Approximate values: calculated results with some random noise added.

In the case of selenium substituted for arsenic at the interface of Al₀.₅Ga₀.₅As grown on GaAs(001) (1.56×10¹⁴ per cm²), the segregation energy from bulk GaAs from approximate r²SCAN is about -0.09 eV.
Q: What is the approximate r²SCAN E_seg per defect for the S-doped W Σ13(510) GB (interstitial position 1, 2-fold cell)? A: about -3.85 eV.
Density functional theory with approximate r²SCAN puts the binding energy (P_Ge⁺ + Oᵢ⁰ ⇌ (P_Ge-Oᵢ)⁺, energy released on pairing) for phosphorus at a substitutional site adjacent to an oxygen interstitial defect in germanium at about 0.42 eV.
The approximate r²SCAN data give the segregation energy from bulk Si₀.₂₅Ge₀.₇₅ for In in place of Ge or Si at the interface of Ge on Si0.25Ge0.75(001) (1.59×10¹⁴ per cm²) (remark: the alloy is an ordered stand-in) as -0.14 eV.
The GB segregation free energy for the Ni host with Cr solute at T = 650 K, according to approximate r²SCAN, is about -0.2 eV.
